Rough figures, taken from calculations and perturbed at random

approximate r2SCAN meta-GGA gives the Ge–vacancy pair moving on the Si sublattice in 4H-silicon carbide (charge state 0, unpaired electrons: 2) a migration energy barrier E_mig (for transport at least along [2 1 0]) of 5.21 eV. approximate HSE06 hybrid DFT gives In on Si's site next to interstitial Na in diamond cubic Si (Fd-3m) an E_b ((In_{Si}–Na_{i})^× formed from In_{Si}′ + Na_{i}^•, positive means attraction) of 0.65 eV. approximate HSE06 hybrid DFT predicts that Li_{Zn}-V_{O} in IGZO (InGaZnO4) (P2/m) (ordered arrangement of the alloy atoms) has an E_b (Fermi level at the conduction band minimum, positive means attraction) of -0.14 eV. approximate HSE06 hybrid DFT gives Ga_{Al}-V_{O} in theta-aluminum oxide an E_b ((Ga_{Al}–V_{O})^× formed from Ga_{Al}^× + V_{O}^×, positive means attraction) of 0.88 eV. approximate HSE06 hybrid DFT gives the Se–vacancy pair moving on the As sublattice in zinc-blende gallium arsenide (charge state +2) (remark: The guest and the vacancy have formal charges of one sign, so they may repel, and be kept together only by the definition) a 3D migration barrier of 2.07 eV. approximate HSE06 hybrid DFT gives B migration by the vacancy mechanism in InP (F-43m) (zinc-blende, on In's site, paired with a vacancy of In, charge -3) a 3D migration barrier of 2.85 eV. approximate r2SCAN meta-GGA gives Au migration by the interstitial mechanism in AlN (P63mc) (wurtzite, charge +1) a migration barrier within the (0 0 1) plane of 1.25 eV. approximate HSE06 hybrid DFT predicts that Mn on Ga's site next to S on N's site in wurtzite GaN (P63mc) has a (+1/0) level relative to the valence band maximum of 1.55 eV. approximate HSE06 hybrid DFT predicts that As_{Si}-N_{O} in alpha-quartz silica (P3221) has a (+1/0) level relative to the valence band maximum of 1.88 eV. approximate HSE06 hybrid DFT predicts that Ba on Hf's site next to W on Hf's site in monoclinic HfO2 (P21/c) (remark: some electrons of Ba_Hf–W_Hf(-3) may be the host's own) has an E_b ((Ba_{Hf}–W_{Hf})′′′ formed from Ba_{Hf}′′ + W_{Hf}′, positive means attraction) of -0.38 eV. approximate HSE06 hybrid DFT predicts that La_{Ca}-O_{F} in fluorite calcium fluoride has an E_b ((La_{Ca}–O_{F})^× formed from La_{Ca}^• + O_{F}′, positive means attraction) of 1.52 eV. approximate r2SCAN meta-GGA gives the Zn–vacancy pair moving on the Sc sublattice in bixbyite scandia (charge state -4) (remark: The guest and the vacancy have formal charges of one sign, so they may repel, and be kept together only by the definition) a 3D migration barrier of 1.76 eV. approximate HSE06 hybrid DFT predicts that N_{O}-V_{O} in hexagonal lanthana (remark: the host may rearrange around N_O(+2); a level of N_O–v_O may be missing) has an E_b ((N_{O}–V_{O})^•••• formed from N_{O}^•• + V_{O}^••, positive means attraction) of -0.24 eV. approximate r2SCAN meta-GGA gives H migration by the interstitial mechanism in Si3N4 (P63/m) (β-phase, charge +1) a migration energy along [0 0 1] of 1.25 eV. approximate HSE06 hybrid DFT predicts that Al_{Ga}-C_{O} in beta-gallium(III) oxide (C2/m) has an E_b ((Al_{Ga}–C_{O})′′ formed from Al_{Ga}^× + C_{O}′′, positive means attraction) of -0.37 eV. approximate HSE06 hybrid DFT predicts that Na on Sr's site next to Sc on Ti's site in tetragonal SrTiO3 (I4/mcm) (remark: sensitive to the host's soft mode; the perfect host can distort, which the reference lacks; the host may rearrange around Na_Sr–Sc_Ti(0)) has an E_b (Fermi level at the host's own trapped hole's level, positive means attraction) of 0.84 eV.